Predictions of a model fitted to DFT for known or invented materials (not calculations)

- trigonal Rb2MnTeO6 in No. 163: ML-r2SCAN+U (remark: without LO-TO splitting) maximum zone-center phonon frequency (no LO-TO splitting) 694 cm-1
- tetragonal LaFe2RhSe2O12 in No. 115: ML-r2SCAN+U (remark: without LO-TO splitting) maximum zone-center phonon frequency (no LO-TO splitting) 787 cm-1
- trigonal Ca24Co5RhO36 in No. 147: ML-r2SCAN+U (remark: without LO-TO splitting) maximum zone-center phonon frequency (no LO-TO splitting) 632 cm-1
- orthorhombic ZrSn15O32 in No. 69: ML-r²SCAN (remark: without LO-TO splitting) maximum zone-center phonon frequency (no LO-TO splitting) 780 cm-1
- Nb2RuBSn2 in I-42d: ML-r²SCAN (remark: without LO-TO splitting) maximum zone-center phonon frequency (no LO-TO splitting) 568 cm-1
- triclinic KH3P2O6 in No. 2: ML-r²SCAN (remark: without LO-TO splitting) maximum zone-center phonon frequency (no LO-TO splitting) 2979 cm-1
- ScAgP2Se6 in Pmm2: ML-r2SCAN+rVV10 (remark: without LO-TO splitting) maximum zone-center phonon frequency (no LO-TO splitting) 482 cm-1
- monoclinic Cu3TiO4 in No. 12: ML-r2SCAN+U (remark: without LO-TO splitting) maximum zone-center phonon frequency (no LO-TO splitting) 722 cm-1
- triclinic CaSi5C2N10 in No. 2: ML-r²SCAN (remark: without LO-TO splitting) maximum zone-center phonon frequency (no LO-TO splitting) 2069 cm-1
- monoclinic C12H17N3O2S in No. 7: ML-r2SCAN+rVV10 (remark: without LO-TO splitting) maximum zone-center phonon frequency (no LO-TO splitting) 3247 cm-1
- monoclinic Be2Sn2As3P in No. 5: ML-r2SCAN+rVV10 (remark: without LO-TO splitting) maximum zone-center phonon frequency (no LO-TO splitting) 563 cm-1
- trigonal Mg6Fe4Sn3Ge3O24 in No. 143: ML-r2SCAN+U (remark: without LO-TO splitting) maximum zone-center phonon frequency (no LO-TO splitting) 764 cm-1
- tetragonal K2Ga4S9 in No. 83: ML-r²SCAN (remark: without LO-TO splitting) maximum zone-center phonon frequency (no LO-TO splitting) 466 cm-1
- rhombohedral Pr5Bi4Te in No. 166: ML-r²SCAN (remark: without LO-TO splitting) maximum zone-center phonon frequency (no LO-TO splitting) 144 cm-1
- tetragonal NiHgMnF6 in No. 102: ML-r2SCAN+U (remark: without LO-TO splitting) maximum zone-center phonon frequency (no LO-TO splitting) 481 cm-1
- monoclinic Sc2PTe4 in No. 8: ML-r2SCAN+rVV10 (remark: without LO-TO splitting) maximum zone-center phonon frequency (no LO-TO splitting) 323 cm-1
- Cr3C in Pnma: ML-r²SCAN (remark: without LO-TO splitting) maximum zone-center phonon frequency (no LO-TO splitting) 653 cm-1
- tetragonal Na5Tm4Si4O16F in No. 82: ML-r²SCAN (remark: without LO-TO splitting) maximum zone-center phonon frequency (no LO-TO splitting) 996 cm-1
- orthorhombic SrZn4Te4Se in No. 44: ML-r2SCAN+rVV10 (remark: without LO-TO splitting) maximum zone-center phonon frequency (no LO-TO splitting) 229 cm-1
- monoclinic YSnCl7 in No. 4: ML-r²SCAN (remark: without LO-TO splitting) maximum zone-center phonon frequency (no LO-TO splitting) 350 cm-1
- monoclinic CuNiV4O12 in No. 5: ML-r2SCAN+U (remark: without LO-TO splitting) maximum zone-center phonon frequency (no LO-TO splitting) 990 cm-1
- orthorhombic Ca2BiAlO6 in No. 36: ML-r2SCAN+U (remark: without LO-TO splitting) maximum zone-center phonon frequency (no LO-TO splitting) 772 cm-1
- rhombohedral SiB4CP4 in No. 160: ML-r2SCANh (remark: without LO-TO splitting) maximum zone-center phonon frequency (no LO-TO splitting) 900 cm-1
- Tl2MoSe4 in P-31c: ML-r²SCAN (remark: without LO-TO splitting) maximum zone-center phonon frequency (no LO-TO splitting) 317 cm-1
- pabstite (BaSnSi3O9): ML-r²SCAN (remark: without LO-TO splitting) maximum zone-center phonon frequency (no LO-TO splitting) 1129 cm-1
- hexagonal V3BiSbSe6 in No. 193: ML-r²SCAN (remark: without LO-TO splitting) maximum zone-center phonon frequency (no LO-TO splitting) 298 cm-1
- monoclinic CuZrF6·4H2O in No. 14: ML-r2SCAN+rVV10 (remark: without LO-TO splitting) maximum zone-center phonon frequency (no LO-TO splitting) 3673 cm-1
- trigonal Sr3Al3Ge2TaO14 in No. 150: ML-r²SCAN (remark: without LO-TO splitting) maximum zone-center phonon frequency (no LO-TO splitting) 905 cm-1
- tetragonal ordered Hg0.2Cd0.8S in No. 119: ML-r²SCAN (remark: without LO-TO splitting) maximum zone-center phonon frequency (no LO-TO splitting) 298 cm-1
- triclinic C26H34N4 in No. 2: ML-r2SCAN+rVV10 (remark: without LO-TO splitting) maximum zone-center phonon frequency (no LO-TO splitting) 3202 cm-1
- monoclinic Ni3Ir2 in No. 12: ML-r²SCAN (remark: without LO-TO splitting) maximum zone-center phonon frequency (no LO-TO splitting) 256 cm-1
- monoclinic SnCa3Se4 in No. 6: ML-r2SCAN+rVV10 (remark: without LO-TO splitting) maximum zone-center phonon frequency (no LO-TO splitting) 225 cm-1